Surrogate-model predictions

We ran ML-predicted r2SCAN+rVV10 on a film of cubic Cu₁₅Si₄(110) on cubic NdHg(110) and found that its work of separation per unit area is 2.41 J m-2.
We ran ML-predicted r2SCAN+rVV10 on a film of orthorhombic FeP₂(001) on cubic MgAl₂O₄(111) and found that its work of separation per unit area is 2.52 J m-2.
We ran ML-predicted r2SCAN+rVV10 on a film of orthorhombic V₃B₄(001) on hexagonal Y₅Si₃(101̄0) and found that its work of separation per unit area is 3.47 J m-2.
We ran ML-predicted r2SCAN+rVV10 on a film of monoclinic LaTaO₄(100) on cubic Rb₃AuO(110) and found that its work of separation per unit area is 1.08 J m-2.
We ran ML-predicted r2SCAN+rVV10 on Pm-3m TaIr3(110) on Pm-3m Na3OCl(110) (remark: this method failed a lab check: work of separation) and found that its work of separation per unit area is 1.46 J m-2.
When a film of tetragonal Cr₅B₃(101) on hexagonal Pm(0001) is calculated with ML-predicted r2SCAN+rVV10, the work of separation per unit area is 3.76 J m-2.
We ran ML-predicted r2SCAN+rVV10 on a film of cubic Sr₃SnO(100) on hexagonal ThNi₂(101̄1) and found that its work of separation per unit area is 1.68 J m-2.
When a film of cubic NdPt₂(111) on rhombohedral Al₂O₃(0001) is calculated with ML-predicted r2SCAN+rVV10 (remark: this method failed a lab check: work of separation), the work of separation per unit area is 2.4 J m-2.